Approximate values: calculated results with some random noise added.

Next is Ta_i diffusion in ordered zinc-blende InGaAs2 (P-4m2, 2+ charge state, unpaired electrons: 1) (remark: The search reached its limit of time before it had tried every likely hop, so a lower path is likelier than usual), where approximate r²SCAN puts the E_m (3D, upper bound) at about 1.39 eV.
Approximate r²SCAN predicts the upper bound on the migration barrier in the (2 0 -1) plane for migration of the B_Ga–V_Ga pair in β-Ga2O3 (C2/m, 3- charge state) to be 2.97 eV.
Entry for Ge_i diffusion in ordered ferroelectric HfZrO4 (Pc, 4+ charge state): approximate r²SCAN E_m (3D, upper bound) = about 3.72 eV.
Method: approximate r²SCAN; property: E_m (3D, upper bound); structure: Fe_i diffusion in polar orthorhombic HfO2 (Pca2_1, neutral charge state, unpaired electrons: 2); value: 3.0 eV.
This section concerns B_i diffusion in β-Si3N4 (P6_3/m, 1- charge state), whose E_m (3D, upper bound) in approximate r²SCAN is about 1.99 eV.
For Be migration by the interstitial mechanism in HfO2 (Pca21, polar orthorhombic, charge +2), the approximate r²SCAN upper bound on the migration barrier in the (0 1 0) plane is about 0.91 eV.
Applied to migration of the Hf_Zr–V_Zr pair in monoclinic ZrO2 (P2_1/c, 4- charge state), approximate r²SCAN gives the upper bound on the migration barrier in the (1 0 0) plane as about 3.09 eV.
Within approximate r²SCAN, the upper bound on the migration barrier in the (0 1 0) plane for migration of the N_O–V_O pair in polar orthorhombic HfO2 (Pca2_1, 1- charge state) (remark: The program warned of excitonic_instability at the lowest form or on the highest hop, so an electronic state may not be the lowest; At the highest saddle the closed shell isn't the lowest electronic state; If the spin changes on the way, to 2 unpaired electrons, the barrier in HSE06 could be as low as 3.03 eV) comes to 2.7 eV.
Result for Ni migration by the interstitial mechanism in HfSiO4 (I41/amd, zircon-type, charge 0), approximate r²SCAN level, E_m (3D, upper bound): 2.6 eV.
Approximate r²SCAN puts the E_m (3D, upper bound) for migration of the C_N–V_N pair in β-Si3N4 (P6_3/m, neutral charge state) (remark: In r2SCAN a form with the empty site further from the guest, or the host further rearranged, lies up to 0.4 eV below the lowest compact form; The program warned of excitonic_instability at the lowest form or on the highest hop, so an electronic state may not be the lowest; At the highest saddle the closed shell isn't the lowest electronic state) at about 5.17 eV.
In the case of Ar migration by the interstitial mechanism in HfSiO4 (I41/amd, zircon-type, charge 0), the E_m (3D, upper bound) from approximate r²SCAN is about 2.58 eV.
At the approximate r²SCAN level, the upper bound on the migration barrier in the (0 1 0) plane for Sb_i diffusion in ordered ferroelectric HfZrO4 (Pc, 1- charge state) (remark: In r2SCAN a form with the displaced host atom further from the guest, or the host further rearranged, lies up to 0.4 eV below the lowest compact form) is 1.52 eV.
Using approximate r²SCAN, we find that the upper bound on the migration barrier in the (0 0 1) plane for As_i diffusion in rutile GeO2 (P4_2/mnm, 5+ charge state) is about 2.4 eV.
This section concerns N_i diffusion in hcp Co (P6_3/mmc), whose E_m (3D, upper bound) in approximate r²SCAN is 1.4 eV.
Approximate r²SCAN | Mg_i diffusion in zircon-type ZrSiO4 (I4_1/amd, 2+ charge state) | E_m (3D, upper bound) | 2.16 eV
